# Estimates from a network trained on simulations (not simulated directly)

CdF6K2Zn (111) surface in Fm-3m
functional: ML-r²SCAN
surface energy: 0.6 J/m^2

CuAu in P4/mmm, (101) surface
functional: ML-r²SCAN+rVV10
surface energy: 1.4 J/m^2

rhombohedral Sr3P2O8 (0001)/orthorhombic GeSe (100) interface, lattice match 2
functional: ML-r²SCAN+rVV10
remark: this method failed a lab check
work of separation W_sep: 0.3 J/m^2

MnNa2SSe2 in C2/m
functional: ML-r²SCAN
estimated bandgap: 0.4 eV

CoS6Sr2Ta in C2/c, missing S atom (VS)
functional: ML-r²SCAN with HSE06 band edges
remark: further charges may be stable
(+1/0) thermodynamic transition level above the valence band edge: 1.2 eV

BaO4Tb2 (001) surface in C2/m
functional: ML-r²SCAN
remark: 4f levels left out
ionisation energy: 4.9 eV

In3Ge2Os2Se8 in P-3m1
functional: ML-r²SCAN+D4, from the Fermi surface
average plasma frequency: 1.6 eV

non-crystalline Ga–Al–Sb–Se (19 at.% Ga, 9 at.% Al, 18 at.% Sb and 54 at.% Se)
functional: ML-r²SCAN+D3
remark: a learned potential made the glass
estimated band gap excluding tail states: 1.7 eV

PmAlO3 in P63/mmc
functional: ML-r²SCAN
r2SCAN high-frequency relative permittivity: 3.8

C11H19NO (01-1) surface in P-1, from the bulk band edges
functional: ML-r²SCAN+rVV10
ionisation energy: 5.0 eV

Ag15Cs48PbTe16 in P-1
functional: ML-HSE06
estimated bandgap: 0.4 eV

In0.125Al0.6875Ga0.1875N/Al0.25Ga0.75N on Al0.1875Ga0.8125N(0001)
functional: ML-HSE06 + spin-orbit coupling
remark: this method failed a lab check
valence band offset (In0.125Al0.6875Ga0.1875N relative to Al0.25Ga0.75N): -0.1 eV

scandium in copper at 450 K
functional: ML-r²SCAN
free energy of grain boundary segregation: -0.9 eV

Ga7K2P9Zn2 in Imm2
functional: ML-r²SCAN+rVV10
G-modulus: 39 GPa

AlCCa3 (111) surface in Pm-3m
functional: ML-r²SCAN
surface energy: 0.7 J/m^2

KAl6O2N5 in I-42m
functional: ML-HSE06
estimated bandgap: 4.7 eV

interface of In0.0625Ga0.9375As0.5625Sb0.4375 with In0.125Al0.6875Ga0.1875As0.6875Sb0.3125 on InP(110)
functional: ML-HSE06 + spin-orbit coupling
remark: this method failed a lab check
valence band offset (In0.0625Ga0.9375As0.5625Sb0.4375 relative to In0.125Al0.6875Ga0.1875As0.6875Sb0.3125): 0.4 eV

Ba2CaZr2O7 in I4/mmm
functional: ML-HSE06
clamped-ion dielectric permittivity ε(∞): 3.9

amorphous Bi49Au39Ti12 oxide
functional: ML-r²SCAN with HSE06's shift
remark: a learned potential made the glass; this method failed a lab check
estimated optical band gap Eg from the Tauc plot: 3.1 eV

In0.8La0.2O1.5/GaN
functional: ML-r²SCAN with hybrid band edges
remark: a learned potential made the glass; this method failed a lab check
electron tunneling barrier: -1.1 eV

CaHf9S15 (212) surface in P4_2/mmc
functional: ML-r²SCAN
vacuum work function: 4.0 eV

non-crystalline In-O-N (N/(N+O) = 0.4)
functional: ML-r²SCAN with HSE06's shift
remark: a learned potential made the glass; this method failed a lab check
estimated optical band gap Eg from the Tauc plot: 1.5 eV

Sb (0001)–WO3 (001) interface
functional: ML-r²SCAN+rVV10 with HSE06 band edges
Schottky barrier height for electrons: 0.4 eV

As7Cu4O28SbZn4 in P1
functional: ML-r²SCAN and HSE06
static k value: 9